Machine-learning estimates, not calculations

At the ML-HSE06 level, interstitial K and substitutional Be on the C site side by side in C in Fd-3m shows a binding energy of the complex formed via Be_C(-1) + K_i(+1) → Be_C–K_i(0) of 2.4 eV. According to ML-estimated HSE06, a complex of molybdenum replacing an indium atom and the oxygen vacancy in bixbyite In2O3 in Ia-3 has an energy lowering upon pairing, Mo_In(+2) + v_O(+2) → Mo_In–v_O(+4) of -1.27 eV. At the estimated HSE06 level, the Hf_Zr-Fe_i complex in monoclinic ZrO2 in P21/c shows a stabilization energy of the pair in Hf_Zr(0) + Fe_i(+1) → Hf_Zr–Fe_i(+1) of -0.01 eV. At the ML-HSE06 level, Ti substituting for Al and In at a site normally held by Al side by side in α-Al2O3 shows a binding energy (positive if they attract) (In_Al(0) + Ti_Al(0) → In_Al–Ti_Al(0)) of 0.06 eV. At the estimated HSE06 level, a F_O substitution paired with K at a La site in hexagonal La2O3 (remark: shallow levels aren't counted) shows an energy of the +1/-1 transition above the valence band top of 0.99 eV. According to estimated HSE06, Sb on the Y sublattice adjacent to Sb substituting for Y in bixbyite Y2O3 has a fixed-charge binding energy for Sb_Y(0) + Sb_Y(0) → Sb_Y–Sb_Y(0) of 0.51 eV. According to ML-predicted HSE06, the Co_i-Na_i complex in silicon has a binding energy associated with Co_i(0) + Na_i(+1) → Co_i–Na_i(+1) of 0.11 eV. According to ML-HSE06, the Cu_i-O_i pair in ferroelectric orthorhombic HfO2 has a pair binding energy (Cu_i(+2) + O_i(+1) → Cu_i–O_i(+3)) of 0.04 eV. According to ML-HSE06, a single Mg atom replacing In and substitutional Li on the Zn site on neighbouring sites in crystalline InGaZnO4, with Ga and Zn ordered in rows (remark: shallow levels aren't counted) has a -1/-2 thermodynamic level (from VBM) of 1.09 eV. At the ML-predicted HSE06 level, Al on Hf's site next to S on O's site in HfZrO4 in Pc (an ordered alloy) (remark: shallow levels aren't counted) shows a ε(+5/+3) − E_V of 1.34 eV. At the estimated HSE06 level, the C_B-Fe_i complex in cubic BN (remark: shallow levels aren't counted) shows a position of the +3/+2 level above the VBM of 0.68 eV. At the ML-HSE06 level, the Be_Mg substitutional defect paired with interstitial Li at nearest-neighbour distance in rock-salt MgO shows a fixed-charge binding energy for Be_Mg(+1) + Li_i(+1) → Be_Mg–Li_i(+2) of 0.16 eV.